Surrogate-model predictions

formula  theory  remark  work of separation [J/m²]
bcc Cr (110)/B2 TiRe (110) interface  ML-estimated r2SCAN+rVV10  -  5.2
cubic Ni3Ge (110)/cubic GaAs (110) interface  ML-estimated r2SCAN+rVV10  this method failed a lab check: work of separation  2.8
Fd-3m LuIr2(110) on P-3m1 TiSe2(0001)  ML-estimated r2SCAN+rVV10  -  1.7
R-3m TlBiS2(10-14) on Pm-3m BaSnO3(110)  ML-estimated r2SCAN+rVV10  -  1
tetragonal Hf2Ge (211)/α-Ti3SiC2 (0001) interface  ML-estimated r2SCAN+rVV10  -  3.9
AlB2-type YbSi2 (10-11)/rhombohedral Pt3Te4 (0001) interface  ML-estimated r2SCAN+rVV10  -  0.8
orthorhombic BaPd (010)/monoclinic TaAs2 (10-1) interface  ML-estimated r2SCAN+rVV10  -  1.5
β-Ta2N (10-10)/cubic SrO (100) interface  ML-estimated r2SCAN+rVV10  this method failed a lab check: work of separation  2.8
monoclinic HfTe3 (001)/orthorhombic ThSe2 (001) interface  ML-estimated r2SCAN+rVV10  this method failed a lab check: work of separation  0.6
tetragonal HfO2 (001)/β-NaN3 (01-12) interface  ML-estimated r2SCAN+rVV10  -  0.7
Pt (111)/Si-terminated CoSi (111) interface  ML-estimated r2SCAN+rVV10  this method has passed no lab check, and failed one on pairs that react  4
cubic Cu3Au (111)/tetragonal MgF2 (101) interface  ML-estimated r2SCAN+rVV10  this method failed a lab check: work of separation  0.7